Surrogate-model predictions

Formula & Theory & Work of separation (WoS) [J m⁻²] \\
\hline
tetragonal zirconium dihydride (101) on top of cubic iron rhodium (100) & ML-r2SCAN+rVV10 & 3 \\